Machine-learning estimates, not calculations

Within ML-predicted r²SCAN+rVV10, cubic LaPb3(111) on a monoclinic Ni3Sn4(001) substrate is found to have an ideal work of separation (W_sep) of 1.5 J/m^2.

hexagonal TaSi2(0001) on a cubic Nb(111) substrate was studied in ML-predicted r²SCAN+rVV10, where its ideal work of separation (W_sep) equals 4.5 J/m^2.

Within ML-predicted r²SCAN+rVV10, Fd-3m LiGa(111) on Immm V3B4(110) is found to have an ideal work of separation (W_sep) of 2.3 J/m^2.

cubic Al(100) on a tetragonal Ba2HfS4(001) substrate was studied in ML-predicted r²SCAN+rVV10 (remark: this method failed a lab check: work of separation), where its ideal work of separation (W_sep) equals 0.7 J/m^2.

cubic ZnSe(110) on a cubic Li2O(111) substrate was studied in ML-predicted r²SCAN+rVV10, where its ideal work of separation (W_sep) equals 0.3 J/m^2.

Within ML-predicted r²SCAN+rVV10, cubic PaIr3(100) on a cubic AlSb(100) substrate (remark: this method failed a lab check: work of separation) is found to have an ideal work of separation (W_sep) of 3.6 J/m^2.

cubic Cu(110) on a rhombohedral InF3(01-12) substrate was studied in ML-predicted r²SCAN+rVV10 (remark: this method failed a lab check: work of separation), where its ideal work of separation (W_sep) equals 1 J/m^2.

Within ML-predicted r²SCAN+rVV10, Fm-3m YH2(111) on P63/mmc Dy(0001) is found to have an ideal work of separation (W_sep) of 2 J/m^2.

Within ML-predicted r²SCAN+rVV10, orthorhombic GeAsSe(001) on an orthorhombic MgTi2O5(110) substrate is found to have an ideal work of separation (W_sep) of 0.3 J/m^2.

Within ML-predicted r²SCAN+rVV10, cubic NiMnSb(111) on a cubic Ge(111) substrate (remark: this method failed a lab check: work of separation) is found to have an ideal work of separation (W_sep) of 2.8 J/m^2.

tetragonal Ca4P2O(001) on a TiO2(100) [P4_2/mnm] substrate was studied in ML-predicted r²SCAN+rVV10, where its ideal work of separation (W_sep) equals 1 J/m^2.

cubic ZnSe(110) on a tetragonal PbClF(001) substrate was studied in ML-predicted r²SCAN+rVV10, where its ideal work of separation (W_sep) equals 0.2 J/m^2.

Within ML-predicted r²SCAN+rVV10, cubic MgPd(110) on a tetragonal AgLaOS(001) substrate (remark: this method failed a lab check: work of separation) is found to have an ideal work of separation (W_sep) of 1.6 J/m^2.

Fm-3m LaTe(100) on P63mc BeO(11-20) was studied in ML-predicted r²SCAN+rVV10 (remark: this method failed a lab check: work of separation), where its ideal work of separation (W_sep) equals 0.5 J/m^2.

Within ML-predicted r²SCAN+rVV10, HfO2(010) [Pbca] on an orthorhombic CdP2(010) substrate is found to have an ideal work of separation (W_sep) of 0.7 J/m^2.

Fm-3m LaBi(100) on P3121 GaPO4(10-12) was studied in ML-predicted r²SCAN+rVV10 (remark: this method failed a lab check: work of separation), where its ideal work of separation (W_sep) equals 1.6 J/m^2.

Within ML-predicted r²SCAN+rVV10, tetragonal ZrSiS(001) on a hexagonal CdS(11-20) substrate (remark: this method failed a lab check: work of separation) is found to have an ideal work of separation (W_sep) of 0.4 J/m^2.

Within ML-predicted r²SCAN+rVV10, Pm-3m ScPt(110) on P4/mcc TaTe4(100) is found to have an ideal work of separation (W_sep) of 1.2 J/m^2.

rhombohedral AlF3(10-14) on a cubic NaH(100) substrate was studied in ML-predicted r²SCAN+rVV10, where its ideal work of separation (W_sep) equals 0.5 J/m^2.

Within ML-predicted r²SCAN+rVV10, Rh(001) on top of ζ-Fe2N-structured V2C(111) (remark: this method has passed no lab check, and failed one on pairs that react) is found to have a separation work of 5.1 J/m^2.

Within ML-predicted r²SCAN+rVV10, cubic BaSnO3(100) on a cubic Ge(110) substrate is found to have an ideal work of separation (W_sep) of 1.3 J/m^2.

Within ML-predicted r²SCAN+rVV10, I4/mmm SrO2(001) on P63mc GaN(10-10) is found to have an ideal work of separation (W_sep) of 0.7 J/m^2.

orthorhombic YSi(001) on a tetragonal Sr2Nb5O9(001) substrate was studied in ML-predicted r²SCAN+rVV10, where its ideal work of separation (W_sep) equals 1.4 J/m^2.

Within ML-predicted r²SCAN+rVV10, cubic Fe(110) on a rhombohedral BaNiF6(11-20) substrate (remark: this method failed a lab check: work of separation) is found to have an ideal work of separation (W_sep) of 2.4 J/m^2.

tetragonal LaOF(101) on an orthorhombic Bi2O2S(021) substrate was studied in ML-predicted r²SCAN+rVV10, where its ideal work of separation (W_sep) equals 0.6 J/m^2.

Within ML-predicted r²SCAN+rVV10, tetragonal CaO2(001) on a monoclinic PbTi3O7(001) substrate is found to have an ideal work of separation (W_sep) of 0.9 J/m^2.

Within ML-predicted r²SCAN+rVV10, trigonal ZrTe2(0001) on an orthorhombic Mo2C(101) substrate is found to have an ideal work of separation (W_sep) of 1.7 J/m^2.

Within ML-predicted r²SCAN+rVV10, hexagonal Co(10-10) on a hexagonal ThNi2(0001) substrate is found to have an ideal work of separation (W_sep) of 4 J/m^2.

Within ML-predicted r²SCAN+rVV10, Fd-3m Si(110) on Pnnm FeP2(010) is found to have an ideal work of separation (W_sep) of 2.3 J/m^2.

cubic Fe(111) on a cubic Pd(100) substrate was studied in ML-predicted r²SCAN+rVV10, where its ideal work of separation (W_sep) equals 3.9 J/m^2.

Within ML-predicted r²SCAN+rVV10, AgMg(110) on TiAl-ended Ti3AlN(001) (antiperovskite structure) (remark: this method has passed no lab check, and failed one on pairs that react) is found to have a separation work of 2.1 J/m^2.

Within ML-predicted r²SCAN+rVV10, orthorhombic Cu2SnTe3(010) on a tetragonal Mo5Ge3(110) substrate is found to have an ideal work of separation (W_sep) of 2.1 J/m^2.